compound	functional	remark	n-SBH [eV]
hexagonal Tc(10-10) contact to tetragonal CuInSe2(110)	ML-r2SCAN+rVV10 with HSE06 band edges	this method failed a lab check	-0.19
body-centered tetragonal In(101) contact to tetragonal InGaSb2(100) [zincblende (110)]	ML-r2SCAN+rVV10 with HSE06 band edges	this method failed a lab check	0.07
P-6m2 MoP(0001) on P63mc AlN(11-20), fit 2	ML-r2SCAN+rVV10 with HSE06 band edges	this method failed a lab check	2.61
B2 PrMg(110) contact to β-Lu2Si2O7(110)	ML-r2SCAN+rVV10 with HSE06 band edges	this method failed a lab check; 4f levels left out	1.37
bcc Mo(110) contact to cubic GaN(110)	ML-r2SCAN+rVV10 with HSE06 band edges	this method failed a lab check	0.65
MoSi2-type TaNi2(112) contact to cubic AlP(100)	ML-r2SCAN+rVV10 with HSE06 band edges	this method failed a lab check	0.95
hexagonal Ti(0001) contact to trigonal BaMg2As2(0001)	ML-r2SCAN+rVV10 with HSE06 band edges	this method failed a lab check	0.15
hexagonal LaCu2(10-10) contact to orthorhombic LiB3O5(210)	ML-r2SCAN+rVV10 with HSE06 band edges	this method failed a lab check	2.92
hexagonal Mo2GaC(0001) contact to X1-La2SiO5(10-1), coincidence cell 2	ML-r2SCAN+rVV10 with HSE06 band edges	this method failed a lab check	2.29
fcc Au(110) contact to zinc-blende CrAs(110)	ML-r2SCAN+rVV10 with HSE06 band edges	this method failed a lab check	0.76
fcc Pt(110) contact to hexagonal LiO(0001)	ML-r2SCAN+rVV10 with HSE06 band edges	this method failed a lab check	3.24
cubic Cu3Au(100) contact to hexagonal AlN(11-20)	ML-r2SCAN+rVV10 with HSE06 band edges	this method failed a lab check	2.95